Surrogate-model predictions

compound	method	remark	result
R-3m LiPb (11-20) deposited on Im-3m K (110)	ML-estimated r²SCAN+rVV10	-	work per unit area to separate the interface into two free surfaces 0.61 J/m^2
P4/mmm CoPt (001) deposited on I4/mcm Ta2B (211)	ML-estimated r²SCAN+rVV10	-	work per unit area to separate the interface into two free surfaces 5.62 J/m^2
Fd-3m LiZn (111) deposited on I4/mmm In (101)	ML-estimated r²SCAN+rVV10	-	work per unit area to separate the interface into two free surfaces 1.34 J/m^2
Ir(001) on W2C(111) (ζ-Fe2N structure)	ML-estimated r²SCAN+rVV10	this method has passed no lab check, and failed one on pairs that react	reversible work per unit area to separate the interface into two free surfaces 4.82 J/m^2
Zr-terminated aluminium diboride-structured ZrB2 (0001)/Ca (001) interface	ML-estimated r²SCAN+rVV10	this method has passed no lab check, and failed one on pairs that react	reversible work per unit area to separate the interface into two free surfaces 1.98 J/m^2
Fd-3m La2Zr2O7 (110) deposited on R-3c NdAlO3 (11-20)	ML-estimated r²SCAN+rVV10	-	work per unit area to separate the interface into two free surfaces 1.03 J/m^2
Pm-3n Mo3Ga(110) on Fm-3m K2SnCl6(110)	ML-estimated r²SCAN+rVV10	this method failed a lab check: work of separation	work per unit area to separate the interface into two free surfaces 1.78 J/m^2
Fm-3m Ir2P (111) deposited on C2/m Nb2Se (100)	ML-estimated r²SCAN+rVV10	-	work per unit area to separate the interface into two free surfaces 2.69 J/m^2
I4/mmm TiAl3 (001) deposited on P-3m1 Nd2O2Se (01-11)	ML-estimated r²SCAN+rVV10	this method failed a lab check: work of separation	work per unit area to separate the interface into two free surfaces 1.58 J/m^2
Pm-3m LaPb3 (110) deposited on R-3m RbDyO2 (10-14)	ML-estimated r²SCAN+rVV10	this method failed a lab check: work of separation	work per unit area to separate the interface into two free surfaces 0.86 J/m^2
Cmcm BaZnOS(110) on P63mc InN(10-10)	ML-estimated r²SCAN+rVV10	-	work per unit area to separate the interface into two free surfaces 1.64 J/m^2
P42/mnm MoO2 (001) deposited on P4/nmm ZrSiSe (001)	ML-estimated r²SCAN+rVV10	-	work per unit area to separate the interface into two free surfaces 1.25 J/m^2